# Learned estimates of DFT results for known or invented materials (not simulated directly)

Task: estimate the ML model of the study of a defect (r²SCAN, against HSE06's band edges) result for interstitial Cl in Ga8SbAs7 (space group F-43m) (remark: further charges may be stable).
Answer: formation energy of the defect with the Fermi level at mid-gap, under growth conditions that favour it 3.24 eV

Q: What does ML-r²SCAN give for the a-SiO2/a-HfO2 heterostructure with a ternary oxide interlayer of 50 cation% Th and 50 cation% Sr (remark: a learned potential made the glass; this method failed a lab check; the HfO2 is largely crystalline)?
A: The Vt shift is -0.808 V.

Q: What does ML-r²SCAN+rVV10 give for tetragonal AgInMn2Se4 (space group I-42m, no. 121) (remark: without LO-TO splitting)?
A: The highest phonon wavenumber at q = 0 (without LO–TO splitting) is 226 cm⁻¹.

Q: What does ML-r²SCAN+rVV10 give for triclinic Cl4CsHg2 (space group P-1, no. 2) (remark: without LO-TO splitting)?
A: The highest phonon wavenumber at q = 0 (without LO–TO splitting) is 313 cm⁻¹.